Surrogate-model predictions

With estimated r2SCAN+rVV10, we obtain for Ta(110) on PtSi(011) (MnP structure) (remark: this method has passed no lab check, and failed one on pairs that react) a work of separation of 3.8 J/m².

With estimated r2SCAN+rVV10, we obtain for Pm-3m BaNbO3(110) grown on P2_1/c Ca3WO6(10-1) (remark: this method failed a lab check: work of separation) a work of separation of 2.58 J/m².

Calculations on R-3m PdCoO2(01-12) grown on Pm-3m RbAu(110) with estimated r2SCAN+rVV10 (remark: this method failed a lab check: work of separation) yield a work of separation of 0.99 J/m².

With estimated r2SCAN+rVV10, we obtain for Fm-3m La(100) grown on P-6m2 LiPd(0001) a work of separation of 3.22 J/m².

With estimated r2SCAN+rVV10, we obtain for P63/mmc Cd(10-10) on Pca21 Bi2MoO6(110) (remark: this method failed a lab check: work of separation) a work of separation of 0.61 J/m².

With estimated r2SCAN+rVV10, we obtain for P-3m1 Co2AlSi2(0001) grown on Fm-3m Rb2Se(111) (remark: this method failed a lab check: work of separation) a work of separation of 0.44 J/m².

Calculations on P4/nmm ThOTe(001) grown on R-3m KSmS2(0001) with estimated r2SCAN+rVV10 yield a work of separation of 0.2 J/m².

With estimated r2SCAN+rVV10, we obtain for Fm-3m Co2MnAl(100) on P-3m1 TiS2(0001) (remark: this method failed a lab check: work of separation) a work of separation of 2.2 J/m².

Calculations on Bi(0001) on LaScO3(100) (orthorhombic perovskite structure) with estimated r2SCAN+rVV10 (remark: this method failed a lab check: a work of adhesion's change between two substrates) yield a work of separation of 0.44 J/m².

Calculations on P6_3/mmc BaNiO3(11-20) grown on P2_13 OsSi(100) with estimated r2SCAN+rVV10 yield a work of separation of 2.09 J/m².

With estimated r2SCAN+rVV10, we obtain for Fm-3m LaBi(100) grown on R-3 ScCl3(0001) (remark: this method failed a lab check: work of separation) a work of separation of 0.24 J/m².

With estimated r2SCAN+rVV10, we obtain for Zn(0001) on Nb-ended NbB2(0001) (aluminium diboride structure) (remark: this method has passed no lab check, and failed one on pairs that react) a work of separation of 3.43 J/m².